At the ML-HSE06 + spin-orbit coupling level, In0.25Al0.75As0.8125Sb0.1875/In0.8125Al0.1875As0.875P0.125 on Al0.375Ga0.625Sb(001) (remark: this method failed a lab check) shows a ΔEc (second layer relative to the first layer) of -0.64 eV. At the ML-HSE06 + spin-orbit coupling level, Hg0.3125Zn0.6875Se0.1875Te0.8125/Hg0.1875Cd0.8125Te on InP(001) (remark: this method failed a lab check) shows a ΔEc (second layer relative to the first layer) of -0.13 eV.